Estimates from a network trained on simulations for materials that may not exist (not simulated directly).

Q: What does ML-r2SCAN meta-GGA give for amorphous SiO2/HfO2 with a mixed-oxide dipole layer (75% Zr, 25% Tb) (remark: a learned potential made the glass; this method failed a lab check; the HfO2 is largely crystalline)?
A: The ΔVT is -0.16 V.

Q: What does ML-r2SCAN meta-GGA give for tetragonal KRh2P2 (No. 139)?
A: The electron-phonon resistivity at 300 K is 20 micro-ohm cm.

Task: estimate the ML-r2SCAN+U result for tetragonal BaCa2CrS5 (No. 140).
Answer: hole effective mass mp* 2.0 m0

Q: What does an ML model of the study of adsorption in HSE06+D4 (starting from r2SCAN's structures) give for orthorhombic molybdenum nickel boride(2 2 1) (No. 58)?
A: The H* adsorption energy ΔE_ads (hybrid DFT, HSE06+D4) is -1.1 eV.

Task: estimate the ML-r2SCAN+rVV10 result for Rh(111) on PtCoO2(11−20) (delafossite structure) (remark: this method failed a lab check).
Answer: interfacial cleavage energy 2.8 J m-2

Q: What does ML-HSE06 hybrid DFT give for monoclinic RbPuSnS3 (No. 12)?
A: The electronic part of the relative permittivity (εel) is 5.9.

Q: What does ML-HSE06 hybrid DFT give for orthorhombic BaGeN2 (No. 64)?
A: The electronic part of the relative permittivity (εel) is 5.1.

Q: What does an ML model of a learned potential give for amorphous As–Sb–Se (8 at.% As, 10 at.% Sb and 82 at.% Se)?
A: The ρ_mass is 4.4 g/cm^3.

Task: estimate the ML-r2SCAN with HSE06 band edges result for niobium carbide on top of germanium(100) (remark: this method failed a lab check).
Answer: ΦBn 0.6 eV

Q: What does ML-r2SCAN meta-GGA give for amorphous TaAlSiOx (Ta:Al:Si = 59:24:17) (remark: a learned potential made the glass)?
A: The energy of formation is -3.0 eV per atom.

Task: estimate the ML-r2SCAN+rVV10 result for monoclinic Rb3PaGe2Te6 (No. 12).
Answer: CBM effective mass 20 m0

Q: What does ML-r2SCAN meta-GGA give for monoclinic Ba6AgIn3 (No. 11)?
A: The bulk modulus is 19 GPa.